1. Ti(0001)/α-In2Se3 monolayer (octahedral In down) contact: ML-r2SCAN+rVV10 ideal work of separation (unrelaxed) 6.53 J/m2